Output of a DFT surrogate for real and hypothetical materials:

Compound  Symmetry  System  Theory  Remark  Result
In0.4375Al0.5625As/GaAs0.5Sb0.5 interface on a (110) GaAs substrate  -  -  ML-HSE06 + spin-orbit coupling  this method failed a lab check  electron barrier from the first layer into the second 0.0 eV
Au2O(SeO3)2  Pba2  Cu(i) center  ML-HSE  further charges may be stable  transition level above valence band (0/-1) 2.7 eV
Mo2ZrGe2 (201) surface  P4/mbm  -  ML-r²SCAN  -  work function 4.4 eV
LiY4Ti3 (110) surface  I4/mmm  -  ML-RPBE  -  adsorption energy of S by RPBE -3.6 eV
PtCrAsO6  P4_2nm  -  ML-r2SCAN+U  -  mean electron mass 1.1 electron masses
Pd(001)/CaO(001) (rock salt structure) stack  -  -  ML-r2SCAN+rVV10 with HSE06 band edges  -  electron barrier 3.1 eV
Sr2Pt6BSb  P4  -  ML-r²SCAN  -  estimated band gap 0.0 eV
Cu(111)/Zr-terminated SrZrO3(101) (orthorhombic perovskite structure) stack  -  -  ML-r2SCAN+rVV10 with HSE06 band edges  -  electron barrier 2.1 eV
cubic Gd2O3(110) with an orthorhombic Co2Si(001) overlayer  -  -  ML-r2SCAN+rVV10 with HSE06 band edges  this method failed a lab check; 4f levels left out  electron barrier 1.8 eV
K2NaRhH6  P-3m1  -  ML-r²SCAN  -  mean lattice thermal conductivity with one isotope of each element at 300 K by the Boltzmann equation in r2SCAN 4 W/(m K)
Rb3K2InBr6  C2/m  -  ML-r2SCAN+rVV10  -  mean electron mass 0.8 electron masses
Mg2Sn2AsP3  C2  -  ML-G0W0 with spin-orbit coupling  -  estimated band gap 2.0 eV